Output of a DFT surrogate for known or invented materials (not calculations)

We ran ML-r2SCAN+rVV10 with HSE06 band edges on an orthorhombic TiGe2 (111)/orthorhombic FeP2 (010) Schottky contact (remark: this method failed a lab check) and found that its Schottky barrier Φn is 0.3 eV.

When a cubic YZn (110)/cubic Si (110) Schottky contact is calculated with ML-r2SCAN+rVV10 with HSE06 band edges (remark: this method failed a lab check), the Schottky barrier Φn is 0.4 eV.

When a cubic LaPd3 (110)/tetragonal InGaSb2 (100) [zincblende (110)] Schottky contact is calculated with ML-r2SCAN+rVV10 with HSE06 band edges (remark: this method failed a lab check), the Schottky barrier Φn is 0.1 eV.

We ran ML-r2SCAN+rVV10 with HSE06 band edges on a rhombohedral NiS (10-11)/rhombohedral BaSnF6 (01-12) Schottky contact, fit 2 (remark: this method failed a lab check) and found that its Schottky barrier Φn is 1.8 eV.

We ran ML-r2SCAN+rVV10 with HSE06 band edges on Fm-3m Ir(100) on R-3c InF3(10-11) (remark: this method failed a lab check) and found that its Schottky barrier Φn is 1.6 eV.

We ran ML-r2SCAN+rVV10 with HSE06 band edges on P42/mnm RuO2(100) on F-43m TaRuSb(110) (remark: this method failed a lab check) and found that its Schottky barrier Φn is 0.9 eV.

When P63/mmc RhTe(10-10) on Cmc21 Si2N2O(100) is calculated with ML-r2SCAN+rVV10 with HSE06 band edges (remark: this method failed a lab check), the Schottky barrier Φn is 4.0 eV.

When Fm-3m Al(100) on Pm-3m K3OI(110) is calculated with ML-r2SCAN+rVV10 with HSE06 band edges (remark: this method failed a lab check), the Schottky barrier Φn is 1.9 eV.

When a tetragonal TiAlN2 (110) [rock salt (100)]/cubic CaO (100) Schottky contact is calculated with ML-r2SCAN+rVV10 with HSE06 band edges (remark: this method failed a lab check), the Schottky barrier Φn is 1.1 eV.

We ran ML-r2SCAN+rVV10 with HSE06 band edges on a CsCl-type PrHg (110)/tetragonal Ga2AsP (001) [zincblende (100)] Schottky contact (remark: this method failed a lab check; 4f levels left out) and found that its Schottky barrier Φn is 0.9 eV.

When Fm-3m Cu(111) on R-3 ZnSnF6(01-12) is calculated with ML-r2SCAN+rVV10 with HSE06 band edges (remark: this method failed a lab check), the Schottky barrier Φn is 0.2 eV.

We ran ML-r2SCAN+rVV10 with HSE06 band edges on a tetragonal Mn3Ga (001)/orthorhombic BaPdS2 (110) Schottky contact (remark: this method failed a lab check) and found that its Schottky barrier Φn is 0.0 eV.

When P4/nmm InBi(001) on Pm-3m CsBr(110) is calculated with ML-r2SCAN+rVV10 with HSE06 band edges (remark: this method failed a lab check), the Schottky barrier Φn is 3.5 eV.

We ran ML-r2SCAN+rVV10 with HSE06 band edges on P4/mmm FePt(101) on R3m InSe(0001) (remark: this method failed a lab check) and found that its Schottky barrier Φn is 0.0 eV.

When Pnma ZrGe(110) on Pm-3m BaZrO3(100) is calculated with ML-r2SCAN+rVV10 with HSE06 band edges (remark: this method failed a lab check), the Schottky barrier Φn is 0.9 eV.

We ran ML-r2SCAN+rVV10 with HSE06 band edges on a cubic LaTe (100)/cubic CuI (100) Schottky contact, fit 2 (remark: this method failed a lab check) and found that its Schottky barrier Φn is 0.9 eV.

When a rhombohedral Y2C (0001)/monoclinic As2Se3 (010) Schottky contact is calculated with ML-r2SCAN+rVV10 with HSE06 band edges (remark: this method failed a lab check), the Schottky barrier Φn is 1.1 eV.

We ran ML-r2SCAN+rVV10 with HSE06 band edges on Fm-3m Co(111) on F-43m GaSb(110), fit 3 (remark: this method failed a lab check) and found that its Schottky barrier Φn is 0.3 eV.

When an orthorhombic NbB (010)/fergusonite GdNbO4 (010) Schottky contact is calculated with ML-r2SCAN+rVV10 with HSE06 band edges (remark: this method failed a lab check; 4f levels left out), the Schottky barrier Φn is 0.8 eV.

We ran ML-r2SCAN+rVV10 with HSE06 band edges on a hexagonal Hf (0001)/orthorhombic Mg2SiO4 (100) Schottky contact (remark: this method failed a lab check) and found that its Schottky barrier Φn is 2.0 eV.

When a rock-salt TbTe (100)/orthorhombic Mg2SiO4 (101) Schottky contact is calculated with ML-r2SCAN+rVV10 with HSE06 band edges (remark: this method failed a lab check; 4f levels left out), the Schottky barrier Φn is 2.2 eV.

When a cubic Ba3SnO (100)/cubic GaAs (110) Schottky contact is calculated with ML-r2SCAN+rVV10 with HSE06 band edges (remark: this method failed a lab check), the Schottky barrier Φn is 0.7 eV.

We ran ML-r2SCAN+rVV10 with HSE06 band edges on a bcc Nb (110)/cubic Cu3TaSe4 (100) Schottky contact (remark: this method failed a lab check) and found that its Schottky barrier Φn is 1.0 eV.

We ran ML-r2SCAN+rVV10 with HSE06 band edges on an orthorhombic Hf3AlN (001)/orthorhombic LaGaO3 (100) Schottky contact (remark: this method failed a lab check) and found that its Schottky barrier Φn is 1.2 eV.